Values estimated by a neural network (not simulated directly).

With ML-r2SCAN+rVV10 with HSE06 band edges, we obtain for the interface between iron(110) and tin dioxide (101) a φBn of -0.20 eV.

With ML-r2SCAN+rVV10 with HSE06 band edges, we obtain for Bi(0001) on LiTaO3(10−10) (lithium niobate structure) a φBn of 1.58 eV.

Calculations on the interface between chromium(110) and BaO-terminated barium titanate (001) with ML-r2SCAN+rVV10 with HSE06 band edges yield a φBn of 0.37 eV.

Calculations on the interface between iridium(001) and gallium phosphate (01−12) with ML-r2SCAN+rVV10 with HSE06 band edges yield a φBn of 2.81 eV.

With ML-r2SCAN+rVV10 with HSE06 band edges, we obtain for the interface between vanadium(110) and lithium phosphate (110) a φBn of 3.49 eV.

With ML-r2SCAN+rVV10 with HSE06 band edges, we obtain for the interface between CuZn(110) and tetragonal zirconia-type zirconia(101) a φBn of 1.60 eV.

Calculations on the interface between beryllium(0001) and lithium oxide (111) with ML-r2SCAN+rVV10 with HSE06 band edges yield a φBn of 5.72 eV.

Calculations on the interface between CuZn(110) and strontium molybdate (001) with ML-r2SCAN+rVV10 with HSE06 band edges yield a φBn of 0.94 eV.